Estimates, from a fitted model

# ML-estimated forbidden gap [eV]; ML-estimated Young's modulus [GPa]; ML-estimated Debye θ [K]
I4/mmm SrC1.5N0.5 = 3.12 57 286
Co0.94Ni0.06V2S6 = 0.46 75 328
I4mm Ba4SbPO = 1.02 54 193
RbSrPO4 = 7.44 76 370
MgAl2As2 = 1.09 90 348
NaLaIn4Se8 = 1.77 47 191
Ga0.95Ge0.05Te = 1.44 42 192
K3PW3O13 = 3.37 69 300
In0.02Ga0.98N = 3.18 280 622
RbCuBr3 = 1.73 19 136
CsLa2Na0.6Cu0.4Te4 = 1.69 38 158
Ba3Fe2Se5Cl2 = 1.00 43 199
Cu0.1Hf0.94Se2Zr0.06 = 0.97 59 201
Al0.5In0.5N = 2.86 220 557
Ca2CuGe2O7 = 3.21 74 367
Pr4Se3NCl3 = 2.70 70 227
Sr2Si2PdO8 = 2.65 110 434
P4/nmm DyBr0.75Cl0.25O = 5.45 72 247
Cs2HgSb9Se9 = 1.22 29 153
LaSiAgSe4 = 2.45 53 209
LiZn2Y0.98Sm0.02O4 = 3.92 130 454
K2Ta0.97Nb0.03Cl6 = 1.49 17 156
InSb2Te4Br = 0.79 37 161
RbCa2Br5 = 5.95 18 150